Estimates, from a fitted model

For each compound: ML-estimated total thermal conductivity [W/(m K)]; ML-estimated polycrystalline shear modulus [GPa]; ML-estimated point of fusion [K]
BaNa₂SiO₄ is 1.75, 34.8, 1624
CuSnIn₄S₈ is 1.47, 22.9, 1195
Y₂Si₂S₇ (C2/m, monoclinic) is 2.14, 23.6, 1439
Yb₂Te₂S₇ (C2/m, monoclinic) is 1.37, 17.7, 1061
CsYbTi₂O₆ is 2.57, 59, 1926
KRbI2 is 1.54, 5.4, 861
I₂O₇ is 5.6, 23.7, 465
Cs₂TeMo₂O₆ is 1.31, 10.5, 871
Tl₁₅Ag₃As₂S₁₄ is 0.303, 8.5, 669
BaHg₂S₂ is 0.67, 16.9, 1131
Cd₀.₈Sr₀.₂F₂ is 1.54, 30.3, 1288
Co₀.₉Be₀.₁Se (F-43m, cubic) is 2.63, 32.2, 1212
TeO (tellurium(II) oxide) is 4.32, 24.0, 919
Sr2ZnP2 is 2.09, 31.0, 1559
Ti₀.₁₁₂Zr₁.₀₀₈Rh₀.₉₈S₀.₉ is 4.14, 63, 1771
Cr0.9Fe0.1OCl is 6.3, 26.2, 1293
Na5Cr2SnSb7 is 1.22, 11.8, 794
ZnSiN₂Yb₀.₀₂O₀.₀₀₆F₀.₀₂₄ (Pna2₁, orthorhombic) is 14.3, 113, 2011
SbF₅ (antimony(V) fluoride) (P6₃/mmc, hexagonal) is 2.40, 13.4, 350
TiCdO₂ (R-3m, rhombohedral) is 4.15, 59, 1706
Ag₂HgSiTe₄ is 0.498, 13.2, 911
Co₂GeS₄ is 2.74, 42.6, 1258
Fe₂Ga₃ is 2.91, 57, 1062
Cd₅Te₄ is 1.13, 13.5, 1131